# Properties predicted by machine learning for materials that may not exist (not calculations)

Formula	Method	Remark	Result
cubic NaCl(100) on hexagonal CdSe(0001)A	ML-r2SCAN+rVV10 with HSE06 band edges	-	valence band discontinuity ΔEv (positive if higher in NaCl) -2.50 eV
Pn-3m SiC2N4(100) on C2/m Sc2Si2O7(010)	ML-r2SCAN+rVV10 with HSE06 band edges	-	valence band discontinuity ΔEv (positive if higher in SiC2N4) 0.92 eV
monoclinic BiSe2(100) on orthorhombic PtF4(100)	ML-r2SCAN+rVV10 with HSE06 band edges	-	valence band discontinuity ΔEv (positive if higher in BiSe2) 1.78 eV
cubic Ca3SnO(100) on rhombohedral CaPtF6(11-20)	ML-r2SCAN+rVV10 with HSE06 band edges	-	valence band discontinuity ΔEv (positive if higher in Ca3SnO) 4.11 eV
orthorhombic Sc2Te3(001) on cubic GaAs(111)B	ML-r2SCAN+rVV10 with HSE06 band edges	-	valence band discontinuity ΔEv (positive if higher in Sc2Te3) 0.06 eV
tetragonal CdGeAs2(101) on rhombohedral ScAlCO(01-12)	ML-r2SCAN+rVV10 with HSE06 band edges	-	valence band discontinuity ΔEv (positive if higher in CdGeAs2) -0.15 eV
P21/c As2Se3(010) on I-42d CuGaSe2(110)	ML-r2SCAN+rVV10 with HSE06 band edges	-	valence band discontinuity ΔEv (positive if higher in As2Se3) -0.54 eV
chalcopyrite-type ZnSnSb2(101) on cubic OsSi(110)	ML-r2SCAN+rVV10 with HSE06 band edges	-	valence band discontinuity ΔEv (positive if higher in ZnSnSb2) -0.01 eV
rhombohedral TlErS2(0001) on cubic ZnFe2O4(111)	ML-r2SCAN+rVV10 with HSE06 band edges	4f levels left out	valence band discontinuity ΔEv (positive if higher in TlErS2) 1.71 eV
orthorhombic Si2N2O(010) on tetragonal CuInS2(101)	ML-r2SCAN+rVV10 with HSE06 band edges	-	valence band discontinuity ΔEv (positive if higher in Si2N2O) -1.65 eV
body-centered cubic Ag3PO4(100) on cubic GaAs(100)	ML-r2SCAN+rVV10 with HSE06 band edges	-	valence band discontinuity ΔEv (positive if higher in Ag3PO4) -1.30 eV
C-type Gd2O3(110) on orthorhombic CaSnO3(010)	ML-r2SCAN+rVV10 with HSE06 band edges	4f levels left out	valence band discontinuity ΔEv (positive if higher in Gd2O3) 0.25 eV
hexagonal InGaO3(0001) on cubic AlP(110)	ML-r2SCAN+rVV10 with HSE06 band edges	-	valence band discontinuity ΔEv (positive if higher in InGaO3) -2.57 eV
trigonal MgBe2N2(0001) on trigonal SnS2(0001)	ML-r2SCAN+rVV10 with HSE06 band edges	-	valence band discontinuity ΔEv (positive if higher in MgBe2N2) 1.47 eV
orthorhombic Bi2SiO5(100) on CrVO4-type InVO4(010)	ML-r2SCAN+rVV10 with HSE06 band edges	-	valence band discontinuity ΔEv (positive if higher in Bi2SiO5) 0.77 eV
cubic ScAuSn(100) on trigonal B2O3(01-11)	ML-r2SCAN+rVV10 with HSE06 band edges	-	valence band discontinuity ΔEv (positive if higher in ScAuSn) 5.85 eV
β-Mg2Si(111) on cubic K2O(111)	ML-r2SCAN+rVV10 with HSE06 band edges	-	valence band discontinuity ΔEv (positive if higher in Mg2Si) 2.10 eV
B1 LiF(100) on monoclinic Ba2ZnO3(001)	ML-r2SCAN+rVV10 with HSE06 band edges	-	valence band discontinuity ΔEv (positive if higher in LiF) -3.69 eV
rhombohedral Ge4As2Te7(0001) on rhombohedral MnTiO3(01-12), coincidence cell 2	ML-r2SCAN+rVV10 with HSE06 band edges	-	valence band discontinuity ΔEv (positive if higher in Ge4As2Te7) 1.36 eV
orthorhombic perovskite BaTiO3(010) on tetragonal BiOCl(001)	ML-r2SCAN+rVV10 with HSE06 band edges	-	valence band discontinuity ΔEv (positive if higher in BaTiO3) 1.06 eV
orthorhombic RuAs2(010) on cubic K2PdCl6(111)	ML-r2SCAN+rVV10 with HSE06 band edges	-	valence band discontinuity ΔEv (positive if higher in RuAs2) 1.06 eV
I41/a BaMoO4(001) on P41212 SiO2(001)	ML-r2SCAN+rVV10 with HSE06 band edges	-	valence band discontinuity ΔEv (positive if higher in BaMoO4) 0.35 eV
cubic MgTe2(110) on cubic HfO2(110)	ML-r2SCAN+rVV10 with HSE06 band edges	-	valence band discontinuity ΔEv (positive if higher in MgTe2) 3.18 eV
orthorhombic AgCuS(100) on rhombohedral Al2O3(0001)	ML-r2SCAN+rVV10 with HSE06 band edges	-	valence band discontinuity ΔEv (positive if higher in AgCuS) 2.41 eV
cubic SrCl2(111) on trigonal SrMg2As2(0001)	ML-r2SCAN+rVV10 with HSE06 band edges	-	valence band discontinuity ΔEv (positive if higher in SrCl2) -4.19 eV
B1 KF(100) on tetragonal PrOI(001)	ML-r2SCAN+rVV10 with HSE06 band edges	4f levels left out	valence band discontinuity ΔEv (positive if higher in KF) -1.15 eV
cubic CuCl(110) on rhombohedral NdAlO3(01-12)	ML-r2SCAN+rVV10 with HSE06 band edges	4f levels left out	valence band discontinuity ΔEv (positive if higher in CuCl) 1.74 eV
cubic K2Se(110) on tetragonal ZnP2(001)	ML-r2SCAN+rVV10 with HSE06 band edges	-	valence band discontinuity ΔEv (positive if higher in K2Se) -0.91 eV
cubic AlAs(110) on monoclinic TaON(100)	ML-r2SCAN+rVV10 with HSE06 band edges	-	valence band discontinuity ΔEv (positive if higher in AlAs) 2.01 eV
B1 LiF(100) on cubic BN(100)	ML-r2SCAN+rVV10 with HSE06 band edges	-	valence band discontinuity ΔEv (positive if higher in LiF) -5.14 eV
ReO3-type ScF3(110) on γ-Ca2GeO4(100)	ML-r2SCAN+rVV10 with HSE06 band edges	-	valence band discontinuity ΔEv (positive if higher in ScF3) -2.75 eV
monoclinic SrBi2O4(100) on rhombohedral BiFeO3(11-20)	ML-r2SCAN+rVV10 with HSE06 band edges	-	valence band discontinuity ΔEv (positive if higher in SrBi2O4) 0.36 eV